Properties predicted by machine learning for known or invented materials (not first-principles results).

crystal	symmetry	system	method	remark	result
V3Be gate electrode on a-ZrO2	-	-	ML-DFT-r2SCAN	a learned potential made the glass; this method failed a lab check	effective work function of the metal on the dielectric 3.96 eV
Ni2GeS4 (100)	Pnma	from the bulk band edges	ML-DFT-HSE06	-	ionization potential (IP) 6.74 eV
bilayer VTe	-	-	ML-r²SCAN+rVV10	this method failed a lab check	W_sep 0.346 J/m2
Pnma CaTiO3(100) on P-43m Cu3TaS4(110), fit 2	-	-	ML-r²SCAN+rVV10 with HSE06 band edges	-	barrier height for holes going from CaTiO3 to Cu3TaS4 -2.35 eV